Surrogate-model predictions

Crystal  Method  Remark  Interfacial work of separation [J m-2]
Sc(0001) on a Sr-terminated SrHfO3(010) (orthorhombic perovskite type) substrate  ML-r2SCAN+rVV10  this method failed a lab check: a work of adhesion's change between two substrates  1.44
fcc Co(111)/tetragonal Co2B(211)  ML-r2SCAN+rVV10  -  4.66
hexagonal Zr5Al3C(0001)/SnSe(100) [Pnma]  ML-r2SCAN+rVV10  this method failed a lab check: work of separation  1.92
cubic Fe(110)/orthorhombic BiInO3(100)  ML-r2SCAN+rVV10  this method failed a lab check: work of separation  2.43
ε-Cu15Si4(100)/orthorhombic Ta5B6(010)  ML-r2SCAN+rVV10  -  4.36
Pm-3m YPd3(110) on Ibam Na3AgO2(110)  ML-r2SCAN+rVV10  this method failed a lab check: work of separation  1.58
tetragonal Bi2O2Se(112)/α-CdP2(100)  ML-r2SCAN+rVV10  -  0.81
In(101) on a ThO2(110) (fluorite type) substrate  ML-r2SCAN+rVV10  this method failed a lab check: a work of adhesion's change between two substrates  0.79
rhombohedral LaCuO3(01-12)/cubic TmMg(100)  ML-r2SCAN+rVV10  -  7.89
Fm-3m Pb(100) on Pnma Cr3C(001)  ML-r2SCAN+rVV10  -  2.28
tetragonal CuAl2(101)/cubic TbHg(110)  ML-r2SCAN+rVV10  -  2.18
orthorhombic AuSn4(010)/orthorhombic VB(010)  ML-r2SCAN+rVV10  -  3.2
CrB-type NiB(010)/eulytite-type Bi4Ge3O12(110)  ML-r2SCAN+rVV10  this method failed a lab check: work of separation  1.12
B2 HoRh(100)/scheelite-type ZrGeO4(001)  ML-r2SCAN+rVV10  this method failed a lab check: work of separation  3.14
Sr(001) on a MgB-terminated MgB2(10−14) (aluminium diboride type) substrate  ML-r2SCAN+rVV10  this method has passed no lab check, and failed one on pairs that react  1.57
rock-salt KF(100)/trigonal HfS2(0001)  ML-r2SCAN+rVV10  -  0.21
cubic AuZn(110)/trigonal Pr2O3(0001)  ML-r2SCAN+rVV10  this method failed a lab check: work of separation  1.17
tetragonal ZrSiS(001)/half-Heusler VFeSb(100)  ML-r2SCAN+rVV10  this method failed a lab check: work of separation  1.57
P-3m1 Sc2C(0001) on R-3m Bi4Se3(0001)  ML-r2SCAN+rVV10  -  2.6
α-Ti3SiC2(0001)/fcc Pt(111)  ML-r2SCAN+rVV10  -  6.13
orthorhombic PdGe(101)/tetragonal SnO2(100)  ML-r2SCAN+rVV10  this method failed a lab check: work of separation  1.13
tetragonal NbPd3(001)/tetragonal MnIr(112)  ML-r2SCAN+rVV10  -  4.41
tetragonal TaAs(001)/matlockite-type PbBrF(001)  ML-r2SCAN+rVV10  this method failed a lab check: work of separation  1.56
P63/mmc Mg(10-10) on R-3m La2GeI2(0001)  ML-r2SCAN+rVV10  this method failed a lab check: work of separation  0.28
P-421c Pd4Se(100) on I4/mmm Gd2BiO2(001)  ML-r2SCAN+rVV10  -  3.46
P6/mmm NbAu2(11-20) on Pm-3m PdCu3(100)  ML-r2SCAN+rVV10  -  3.8
orthorhombic V2C(110)/antiperovskite Ti3InN(110)  ML-r2SCAN+rVV10  -  5.3
rhombohedral RbLuO2(0001)/marcasite-type OsSb2(110)  ML-r2SCAN+rVV10  -  0.46
hexagonal YCu5(0001)/trigonal Ag2BaS2(10-11)  ML-r2SCAN+rVV10  this method failed a lab check: work of separation  1.31
rock-salt CdO(100)/orthorhombic Ba2ZnSb2(010)  ML-r2SCAN+rVV10  -  0.86
CsCl-type TlCl(110)/rhombohedral NaRhO2(0001)  ML-r2SCAN+rVV10  -  0.94
hexagonal Pd2Si(10-10)/orthorhombic V3B4(112)  ML-r2SCAN+rVV10  -  3.17